formula	space group	theory	remark	result
lanthanum magnesium nickel oxide (La$_2$Mg$_3$Ni$_2$O$_8$)	P1, triclinic	ML-r²SCAN+U	-	average electron effective mass 3.1 m_0
As–S glass (63 at.% As and 37 at.% S)	-	ML-r²SCAN+rVV10	a learned potential made the glass	formation energy 0.02 eV/atom